Predictions of a model fitted to DFT for known or invented materials (not first-principles results).

| Compound | Symmetry | Method | Resistivity times mean free path along worst axis [×10⁻¹⁶ Ω m²] |
|---|---|---|---|
| K$_{2}$Cu$_{5}$Se$_{4}$ | Cmcm | ML-DFT (r2SCAN) | 303 |
| Pd$_{7}$Ag$_{6}$ | R-3m | ML-DFT (r2SCAN) | 16.4 |
| Sc3Zn4Ca2 | Cmmm | ML-DFT (r2SCAN) | 29.6 |
| Ti$_{2}$SiGa$_{3}$ | P6$_{3}$/mmc | ML-DFT (r2SCAN) | 21.8 |
| Sc$_{5}$IrAg$_{4}$ | P4/mmm | ML-DFT (r2SCAN) | 14.5 |
| Hf$_{5}$Zr$_{2}$Ag$_{3}$W$_{20}$ | Cm | ML-DFT (r2SCAN) | 28.5 |
| CaTm3 | R-3m | ML-DFT (r2SCAN) | 50 |
| Ba$_{4}$SrY$_{3}$Te$_{8}$ | R-3m | ML-r²SCAN+rVV10 | 31.2 |
| MgCoCu$_{2}$ | I-4m2 | ML-DFT (r2SCAN) | 15.5 |
| Mg$_{3}$AuGa$_{3}$ | C2/m | ML-DFT (r2SCAN) | 24.0 |
| In2PdSi3 | P6/mmm | ML-DFT (r2SCAN) | 15.7 |
| Ti$_{2}$Ni$_{3}$Zn | P6$_{3}$/mmc | ML-DFT (r2SCAN) | 14.8 |
| Tb$_{4}$YZn$_{15}$ | R-3m | ML-DFT (r2SCAN) | 17.1 |
| HfMn6Zn5 | P2/m | ML-DFT (r2SCAN) | 35.8 |
| Sc$_{6}$YSn$_{5}$ | Immm | ML-DFT (r2SCAN) | 38.4 |
| Y$_{3}$Au$_{4}$SnS$_{8}$ | R-3m | ML-DFT (r2SCAN) | 161 |
| La2NdZrP4 | P2/m | ML-DFT (r2SCAN) | 28.2 |
| PdNiB$_{3}$ | Cmcm | ML-DFT (r2SCAN) | 23.2 |
| Ta$_{2}$CrZn$_{3}$ | Pmmm | ML-DFT (r2SCAN) | 34.7 |
| Zr$_{2}$SiAs | Ccc2 | ML-DFT (r2SCAN) | 28.4 |
| Sc$_{21}$Fe$_{7}$Co$_{4}$Sn | C2 | ML-DFT (r2SCAN) | 60 |
| Ba$_{4}$Sc$_{4}$ZnPSe$_{10}$ | Cmcm | ML-DFT (r2SCAN) | 522 |
| Sr2Rh4Ga3Sn | P-4m2 | ML-DFT (r2SCAN) | 35.1 |
| Ti$_{4}$CuGa | Cmmm | ML-DFT (r2SCAN) | 20.0 |
| Nb$_{5}$In$_{2}$ | C2/m | ML-DFT (r2SCAN) | 22.9 |
| Mg$_{3}$InSn$_{4}$ | P4/mmm | ML-DFT (r2SCAN) | 12.9 |
| Mn$_{7}$CrS$_{10}$ | Imm2 | ML-DFT (r2SCAN) | 136 |
| Y$_{6}$SbGe$_{3}$P$_{2}$ | C2/m | ML-r²SCAN+rVV10 | 47.1 |
| LiAl$_{3}$ | P6$_{3}$/mmc | ML-DFT (r2SCAN) | 9.9 |
| Li$_{2}$Y$_{6}$Cu$_{2}$AgPd$_{4}$ | P3m1 | ML-DFT (r2SCAN) | 27.4 |
| Pt6Mo3Cr | P41 | ML-DFT (r2SCAN) | 28.7 |
| YZn$_{2}$Sn$_{3}$Ir$_{3}$Ru | C2/c | ML-DFT (r2SCAN) | 37.9 |